Approximate values: calculated results with some random noise added.

With exchange and correlation described by approximate DFT (r2SCAN), the rigid work of separation for Ag3Zr/a-HfO2 (remark: a learned potential made the glass) is about 1.10 J/m^2.
The predicted Schottky barrier Φn for TaNi2Ga on GaAs(110) (remark: this method failed its lab check), using approximate r2SCAN with HSE06 band edges, is about 0.2 eV.
The approximate r2SCAN with HSE06 band edges data give the Schottky barrier Φp for BeCu/AlGaN2 (0001) (remark: this method failed its lab check) as 3.3 eV.
Going by approximate r2SCAN (VASP, unrelaxed), the energy of segregation from the bulk for P for Si in plane 5 (site 3, with 4 Si as neighbours) at a contact of amorphous Ti0.50(Si,Ge)0.50 on Si0.5Ge0.5, wide sample 4 should be -0.45 eV.
Question: For Cl on O's site next to N on O's site in alpha-Al2O3 (R-3c), what is the binding energy (positive = bound) for Cl_O^{+} + N_O^{0} ⇌ (Cl_O–N_O)^{+} in approximate PBE0? Answer: 0.21 eV.
Approximate hybrid DFT (HSE06) double acceptor level (-/2-) below Ec for a silicon substitutional on zirconium next to a vacancy on the oxygen sublattice in monoclinic ZrO2 (P21/c, no. 14): about 0.0 eV.
